{"compound": "orthorhombic Pd₃Cd₂Mg₃O₈", "space_group": "#33", "method": "ML-r2SCAN+rVV10", "remark": "without LO-TO splitting", "top zone-centre optical mode [cm-1]": 651}